Estimated by a model fitted to DFT

## film of face-centered cubic Pd(110) on orthorhombic V₂MoO₈(010)
surrogate r2SCAN+rVV10 results
remark: this method failed a lab check: work of separation
work of separation: 1.69 J/m^2

## film of hexagonal Sc₅Ge₃(0001) on hexagonal CdS(0001)A
surrogate r2SCAN+rVV10 results
remark: this method failed a lab check: work of separation
work of separation: 2.19 J/m^2

## Pm-3m LuMg(100) on Fd-3m LaNi2(100)
surrogate r2SCAN+rVV10 results
work of separation: 2.98 J/m^2

## film of γ-Ni(100) on hexagonal Pt₂Ge(112̄1)
surrogate r2SCAN+rVV10 results
work of separation: 3.71 J/m^2

## R-3m Bi(0001) on Cmcm AgCuS(001)
surrogate r2SCAN+rVV10 results
remark: this method failed a lab check: work of separation
work of separation: 0.6 J/m^2

## film of 413 MAX phase AlTi₄N₃(0001) on orthorhombic InS(010)
surrogate r2SCAN+rVV10 results
remark: this method failed a lab check: work of separation
work of separation: 3.86 J/m^2

## film of cubic AcH₂(111) on orthorhombic HfSi₂(001)
surrogate r2SCAN+rVV10 results
work of separation: 1.58 J/m^2

## Fd-3m HfW2(111) on R-3m Bi(0001)
surrogate r2SCAN+rVV10 results
work of separation: 2.64 J/m^2

## film of tetragonal Pr₂O₂Te(103) on Nowotny–Juza LiZnP(110)
surrogate r2SCAN+rVV10 results
work of separation: 0.85 J/m^2

## Fm-3m Co2FeAl(100) on Fm-3m Ca(111)
surrogate r2SCAN+rVV10 results
work of separation: 2.6 J/m^2

## film of L12 VRh₃(100) on hexagonal Dy(0001)
surrogate r2SCAN+rVV10 results
work of separation: 4.27 J/m^2

## Pm-3m SrTl(100) on I-4 ZnAl2Se4(100)
surrogate r2SCAN+rVV10 results
remark: this method failed a lab check: work of separation
work of separation: 1.27 J/m^2

## film of cubic LaRu₂(110) on face-centered cubic Rh(110)
surrogate r2SCAN+rVV10 results
work of separation: 4.92 J/m^2

## film of hexagonal Zr(101̄0) on cubic Cu₃Au(100)
surrogate r2SCAN+rVV10 results
work of separation: 3.65 J/m^2

## RuAl(110) on 4H-structured SiC(112̄0)
surrogate r2SCAN+rVV10 results
remark: this method failed its lab check
work of separation: 3.56 J/m^2

## film of hexagonal La(0001) on orthorhombic Ca₃SiO(100)
surrogate r2SCAN+rVV10 results
remark: this method failed a lab check: work of separation
work of separation: 1.13 J/m^2

## film of chalcopyrite MgGeAs₂(100) on hexagonal InN(112̄0)
surrogate r2SCAN+rVV10 results
work of separation: 1.65 J/m^2

## film of tetragonal W₂B(001) on body-centered cubic Li(100)
surrogate r2SCAN+rVV10 results
work of separation: 2.46 J/m^2

## film of PbFCl-type LaSF(001) on tetragonal BaSrTi₂O₆(110) [perovskite (100)]
surrogate r2SCAN+rVV10 results
work of separation: 0.95 J/m^2

## film of D03 LaMg₃(111) on monoclinic TaAs₂(201̄)
surrogate r2SCAN+rVV10 results
work of separation: 2.4 J/m^2

## P63/mmc Lu(0001) on Pm-3n V3Ge(111)
surrogate r2SCAN+rVV10 results
work of separation: 3.68 J/m^2

## film of hexagonal close-packed Lu(101̄1) on orthorhombic AlInN₂(010) [wurtzite (10-10)]
surrogate r2SCAN+rVV10 results
remark: this method failed a lab check: work of separation
work of separation: 3.17 J/m^2

## Fm-3m Ir(111) on R-3c AlF3(0001)
surrogate r2SCAN+rVV10 results
remark: this method failed a lab check: work of separation
work of separation: 0.47 J/m^2

## film of monoclinic ZrTe₃(001) on rhombohedral RbTbS₂(101̄4)
surrogate r2SCAN+rVV10 results
remark: this method failed a lab check: work of separation
work of separation: 0.32 J/m^2